Estimates only: a machine-learned model predicted what each named method would give, and no value below is a calculation or measurement. Some random noise has been added.

According to surrogate HSE06, the neutral binding energy (referenced to the two isolated neutral defects, positive if pairing is favoured) for a defect pair in SiGe, ordered as zinc blende (the real alloy is random) with Cu at an interstitial site next to the In-on-Ge substitution equals about 1.3 eV.
In the case of Ge containing the B_Ge substitutional defect and F on a host lattice site as nearest neighbours, the defect binding energy (pair and separate parts all uncharged, positive means bound) from surrogate HSE06 is 0.3 eV.
The neutral-pair binding energy that surrogate HSE06 assigns to the B_Si substitutional defect and the Cu-on-Ge substitution on neighbouring sites in SiGe, ordered as zinc blende (the real alloy is random) is 0.0 eV.
Q: What is the surrogate HSE06 defect-pair binding energy (all species neutral, positive for attraction) for a pair of adjacent defects in SiGe, ordered as zinc blende (the real alloy is random) comprising the Na_Ge substitutional defect and F substituting for Ge? A: 2.85 eV.
For Ba on the Ge sublattice next to interstitial Ta in SiGe, ordered as zinc blende (the real alloy is random), surrogate HSE06 gives the pair binding strength (energy by which the neutral pair lies below its separate neutral constituents) as 2.6 eV.
For a system consisting of the Hf_i defect with substitutional Fe on the Si site as its nearest neighbour in SiGe, ordered as zinc blende (the real alloy is random), the surrogate HSE06 binding energy (energy released when two neutral defects form a neutral pair) is 2.2 eV.
The surrogate HSE06 prediction for the interstitial detachment energy (cost of moving the added interstitial far from the cluster, all species neutral) of germanium containing an extra Al atom between lattice sites attached to the vacancy-dopant cluster SV is 4.9 eV.
Applied to the AsB2V complex in germanium, surrogate HSE06 gives the total association energy (energy released when the vacancy and all dopants come together, all species neutral) as 2.0 eV.
For reference, the surrogate HSE06 binding energy (neutral pair relative to its separate neutral parts, positive if bound) for the nearest-neighbour pair of substitutional Cl and Pd at a site normally held by Si in Si (Fd-3m) is 2.3 eV.
Method: surrogate HSE06; property: pairing energy (isolated neutral defects minus neutral pair, positive if bound); structure: silicon with a single Ge atom replacing Si sitting right next to Co at an interstitial site; value: 0.1 eV.
